{"compound": "Hg0.1875Mg0.8125Se/In0.8125Al0.1875As on GaSb(001)", "method": "ML-HSE06 with spin–orbit coupling", "remark": "this method failed a lab check", "valence band step from In₀.₈₁₂₅Al₀.₁₈₇₅As to Hg₀.₁₈₇₅Mg₀.₈₁₂₅Se [eV]": -1.1}
{"compound": "In₀.₅₆₂₅Ga₀.₄₃₇₅As₀.₀₆₂₅P₀.₉₃₇₅/Ga₀.₆₈₇₅Al₀.₃₁₂₅As heterojunction, pseudomorphic on InAs(110)", "method": "ML-HSE06 with spin–orbit coupling", "remark": "this method failed a lab check", "valence band step from Al₀.₃₁₂₅Ga₀.₆₈₇₅As to In₀.₅₆₂₅Ga₀.₄₃₇₅As₀.₀₆₂₅P₀.₉₃₇₅ [eV]": -0.2}
{"compound": "Ge₀.₈₁₂₅Si₀.₁₈₇₅/Ga₀.₇₅Al₀.₂₅As heterojunction, pseudomorphic on GaAs(001)", "method": "ML-HSE06 with spin–orbit coupling", "remark": "this method failed a lab check", "valence band step from Al₀.₂₅Ga₀.₇₅As to Si₀.₁₈₇₅Ge₀.₈₁₂₅ [eV]": 0.6}
{"compound": "Cd₀.₆₈₇₅Hg₀.₃₁₂₅Se/MgTe₀.₅₆₂₅S₀.₄₃₇₅ heterojunction, pseudomorphic on CdSe(001)", "method": "ML-HSE06 with spin–orbit coupling", "remark": "this method failed a lab check", "valence band step from MgS₀.₄₃₇₅Te₀.₅₆₂₅ to Hg₀.₃₁₂₅Cd₀.₆₈₇₅Se [eV]": 0.2}
{"compound": "InP/Cd₀.₄₃₇₅Zn₀.₅₆₂₅Se heterojunction, pseudomorphic on InP(001)", "method": "ML-HSE06 with spin–orbit coupling", "remark": "this method failed a lab check", "valence band step from Zn₀.₅₆₂₅Cd₀.₄₃₇₅Se to InP [eV]": 0.4}
{"compound": "GaSb/GaSb₀.₉₃₇₅As₀.₀₆₂₅ heterojunction, pseudomorphic on AlP(001)", "method": "ML-HSE06 with spin–orbit coupling", "remark": "this method failed a lab check", "valence band step from GaAs₀.₀₆₂₅Sb₀.₉₃₇₅ to GaSb [eV]": 0.1}
{"compound": "In₀.₁₈₇₅Al₀.₇₅Ga₀.₀₆₂₅P/In₀.₁₂₅Al₀.₄₃₇₅Ga₀.₄₃₇₅As heterojunction, pseudomorphic on InP(110)", "method": "ML-HSE06 with spin–orbit coupling", "remark": "this method failed a lab check", "valence band step from In₀.₁₂₅Al₀.₄₃₇₅Ga₀.₄₃₇₅As to In₀.₁₈₇₅Al₀.₇₅Ga₀.₀₆₂₅P [eV]": -0.5}
{"compound": "Ge/Ga₀.₃₁₂₅In₀.₆₈₇₅As heterojunction, pseudomorphic on Si₀.₂₅Ge₀.₇₅(110)", "method": "ML-HSE06 with spin–orbit coupling", "remark": "this method failed a lab check", "valence band step from In₀.₆₈₇₅Ga₀.₃₁₂₅As to Ge [eV]": 0.3}
{"compound": "Al₀.₆₂₅In₀.₃₇₅N/Ga₀.₇₅Al₀.₂₅N heterojunction, pseudomorphic on GaN(0001)", "method": "ML-HSE06 with spin–orbit coupling", "remark": "this method failed a lab check", "valence band step from Al₀.₂₅Ga₀.₇₅N to In₀.₃₇₅Al₀.₆₂₅N [eV]": 0.3}
{"compound": "InP₀.₈₇₅As₀.₁₂₅/Hg₀.₂₅Zn₀.₃₇₅Mg₀.₃₇₅S₀.₀₆₂₅Se₀.₉₃₇₅ heterojunction, pseudomorphic on InP(001)", "method": "ML-HSE06 with spin–orbit coupling", "remark": "this method failed a lab check", "valence band step from Hg₀.₂₅Zn₀.₃₇₅Mg₀.₃₇₅S₀.₀₆₂₅Se₀.₉₃₇₅ to InAs₀.₁₂₅P₀.₈₇₅ [eV]": 0.5}
{"compound": "Al0.375Ga0.625As0.9375P0.0625/InP on GaAs(001)", "method": "ML-HSE06 with spin–orbit coupling", "remark": "this method failed a lab check", "valence band step from InP to Al₀.₃₇₅Ga₀.₆₂₅As₀.₉₃₇₅P₀.₀₆₂₅ [eV]": 0.1}
{"compound": "In0.5625Ga0.4375As0.75Sb0.25/In0.25Al0.75As on In0.75Al0.25As(001)", "method": "ML-HSE06 with spin–orbit coupling", "remark": "this method failed a lab check", "valence band step from In₀.₂₅Al₀.₇₅As to In₀.₅₆₂₅Ga₀.₄₃₇₅As₀.₇₅Sb₀.₂₅ [eV]": 0.5}
{"compound": "GaSb/In₀.₄₃₇₅Ga₀.₅₆₂₅As₀.₃₁₂₅Sb₀.₆₈₇₅ heterojunction, pseudomorphic on GaSb(001)", "method": "ML-HSE06 with spin–orbit coupling", "remark": "this method failed a lab check", "valence band step from In₀.₄₃₇₅Ga₀.₅₆₂₅As₀.₃₁₂₅Sb₀.₆₈₇₅ to GaSb [eV]": 0.1}
{"compound": "In0.125Al0.875N/GaN on Al0.25Ga0.75N(0001)", "method": "ML-HSE06 with spin–orbit coupling", "remark": "this method failed a lab check", "valence band step from GaN to In₀.₁₂₅Al₀.₈₇₅N [eV]": -0.5}
{"compound": "Ga₀.₈₁₂₅Al₀.₁₈₇₅N/ZnO heterojunction, pseudomorphic on Cd₀.₁₂₅Zn₀.₈₇₅O(0001)", "method": "ML-HSE06 with spin–orbit coupling", "remark": "this method failed a lab check", "valence band step from ZnO to Al₀.₁₈₇₅Ga₀.₈₁₂₅N [eV]": -0.1}
{"compound": "In0.8125Ga0.1875As0.5P0.5/In0.125Al0.5625Ga0.3125As0.375Sb0.625 on GaAs(001)", "method": "ML-HSE06 with spin–orbit coupling", "remark": "this method failed a lab check", "valence band step from In₀.₁₂₅Al₀.₅₆₂₅Ga₀.₃₁₂₅As₀.₃₇₅Sb₀.₆₂₅ to In₀.₈₁₂₅Ga₀.₁₈₇₅As₀.₅P₀.₅ [eV]": -0.6}